ML-r²SCAN gives Co9N15Pt2Ta7 (P3m1, No. 156) an electrical resistivity at 300 K of 74 uOhm cm.

ML-r²SCAN gives Cr3LiN12Th5 (Ama2, No. 40) an electrical resistivity at 300 K of 143 uOhm cm.